Surrogate-model predictions

At the surrogate r²SCAN+rVV10 level, Pnma NiSi(001) on F-43m BeS(100) (remark: this method failed a lab check: work of separation) shows an interfacial work of separation of 1.54 J m⁻². At the surrogate r²SCAN+rVV10 level, orthorhombic AgCuS(001) on top of cubic GaP(111)B shows an interfacial work of separation of 2.18 J m⁻². According to surrogate r²SCAN+rVV10, fcc Au(111) on top of hexagonal NbN(10-10) has an interfacial work of separation of 1.16 J m⁻². At the surrogate r²SCAN+rVV10 level, corundum-type Mg4Nb2O9(0001) on top of orthorhombic InS(010) shows an interfacial work of separation of 0.47 J m⁻². According to surrogate r²SCAN+rVV10, tetragonal CuAl2(211) on top of bcc Mo(110) has an interfacial work of separation of 3.99 J m⁻². At the surrogate r²SCAN+rVV10 level, cubic antiperovskite Ca3PN(100) on top of cubic KHgF3(100) shows an interfacial work of separation of 3.95 J m⁻². According to surrogate r²SCAN+rVV10, the TiAl-terminated Ti3AlN(111) (antiperovskite type)–W(110) interface (remark: this method has passed no lab check, and failed one on pairs that react) has an interfacial work of separation of 5.55 J m⁻². At the surrogate r²SCAN+rVV10 level, trigonal V6C5(0001) on top of α-V2C(010) shows an interfacial work of separation of 5.77 J m⁻².